1. Sc3BiSe2 (Ama2, orthorhombic): ML-r2SCAN+rVV10 density 6.15 g cm⁻³
2. YIr2Al (P4/mmm, tetragonal): ML-r²SCAN real dielectric function ε1(633 nm) -1.3
3. Sm12TiO20 (I23, cubic): ML-r2SCANh, of the electrons alone, at long wavelengths refractive index anisotropy (Δn) 0.000
4. TiCoSn5 (P4/mmm): ML-r²SCAN density 7.64 g cm⁻³
5. Rb2UBr5F (Cm, monoclinic): ML-r2SCAN+U energy distance to the next-lowest conduction band with the same spin orientation 0.03 eV
6. Ag2GaAlO4 (P-3m1, trigonal): ML-r2SCAN+U vibrational free energy at 50 K 66.2 meV/atom
7. Zr4IrAg (P4/mmm, tetragonal): ML-r²SCAN C44 69.9 GPa
8. Ba2Cd5Ga4Te8Se5 (Cm, monoclinic): ML-r2SCAN + SOC spin-splitting coefficient αCB 0.2464 eV Å
9. LaYTe (I4/mmm, tetragonal): ML-r2SCAN+rVV10 real dielectric function ε1(633 nm) -2.9
10. TiRh4Zn2Sn (P4/mmm, tetragonal): ML-r²SCAN K 201 GPa
11. In7GaP8 (F-43m, cubic): ML-r2SCAN+rVV10 and r2SCAN effective longitudinal optical phonon frequency 43.0 meV
12. Er4Ta6SiTe7 (P4/nmm, tetragonal): ML-LDA density 10.7 g cm⁻³
13. SrVHRuO6 (P21/c, monoclinic): ML-r²SCAN C12 53 GPa
14. Ca2MgP2 (Cmc21, orthorhombic): ML-r2SCAN and r2SCAN+rVV10 reflectivity below the band gap 0.206
15. Sr3CaSe4 (Cmmm): ML-r2SCAN shifted to the HSE06 gap + SOC photovoltaic efficiency limit of a 0.5 μm film from direct optical transitions 1.5 %
16. SrYAlAg2 (P21212): ML-r²SCAN maximum ρλ over the transport axes 36.2 ×10⁻¹⁶ Ω m²